Surrogate-model predictions

a Ba₃MgNb₂O₉(112̄0)/TiS₃(001) stack was studied in ML-r2SCAN+rVV10, where its work of separation (WoS) equals 0.4 J/m².
a TiO₂(110) [P4₂/mnm]/BaZnOS(010) stack was studied in ML-r2SCAN+rVV10, where its work of separation (WoS) equals 0.39 J/m².
Within ML-r2SCAN+rVV10, an Ir(111)/Sr₂Ge(010) stack (remark: this method failed a lab check: work of separation) is found to have a work of separation (WoS) of 3.1 J/m².
Within ML-r2SCAN+rVV10, P-62m TaN(11-20) on P4/nmm BiOBr(001) (remark: this method failed a lab check: work of separation) is found to have a work of separation (WoS) of 0.19 J/m².